Nd2O5Sr2 (No. 63), neodymium vacancy (V_Nd) diffusion, ion charge: 2, path: the easiest by ML-r2SCAN on a learned potential's paths -> migration barrier 2.1 eV
Co3O6Tl (No. 63), at 300 K by ML-DFT (r2SCAN) -> isotopically pure lattice thermal conductivity 28 W/(m K)
HgIn2GeP4 (Pmn21), (100) surface by ML-DFT (r2SCAN) -> surface energy 0.6 J/m²
amorphous Ta0.63B0.37Ox by ML-DFT (r2SCAN) (remark: a learned potential made the glass) -> static dielectric constant 13
Bi3LuO6 (No. 148), nitrogen at the bismuth position, in the growth that favours it most by ML-r2SCAN with HSE06 band edges (remark: further charges may be stable) -> formation energy with Fermi level in mid gap 3.0 eV
antimony (No. 166), Mn as a dilute alloying solute by ML-r2SCAN+rVV10 -> heat of solution from its element 0.6 eV
Lu3O6Sc (No. 206), cerium at the lutetium position by an ML model of the study of a defect (r2SCAN, against HSE06's band edges) (remark: further charges may be stable) -> defect's formation energy in mid-gap, under the growth that favours it -0.4 eV
amorphous W0.56Hf0.3La0.14Ox by ML-r2SCAN+rVV10 (remark: a learned potential made the glass) -> Young's modulus 53 GPa
interface between TiAl(101) and α-cristobalite-type SiO2(111) by ML-r2SCAN+rVV10 with HSE06 band edges -> electron barrier 3.9 eV
interface between Mg(0001) and Sn-terminated SrSnO3(010) by ML-r2SCAN+rVV10 (remark: this method failed a lab check) -> work of separation 2.6 J/m²
ordered Sr0.5Ca0.5BiAu4 (No. 216), Bi_Au–Au_Bi double antisite, charge: 0 by ML-DFT (r2SCAN) -> energy to exchange two nearby atoms 1.1 eV
AgPrSi (No. 129), (001) slab by ML-DFT (r2SCAN) -> work function 2.7 eV